Surrogate-model predictions

ML-estimated HSE06 hybrid DFT gives a K–Li defect pair (K_i–Li_Al) in wurtzite aluminum nitride (P6_3mc) an E_b (Li_Al^{1-} + K_i^{1+} ⇌ (Li_Al-K_i)^{0}, energy released on pairing) of 1.4 eV.